Values estimated by a neural network for possibly hypothetical materials

[ML-r²SCAN+rVV10 with HSE06 band edges] Fm-3m CaO(100) on Fd-3m Si(110): valence band offset (CaO relative to Si) = -2.88 eV
[ML-r²SCAN+rVV10] Hf–Lu–Pb–O glass (16.9 at.% Hf, 13 at.% Lu, 8.4 at.% Pb and 61.7 at.% O) (remark: a learned potential made the glass): ΔEf = -3.31 eV per atom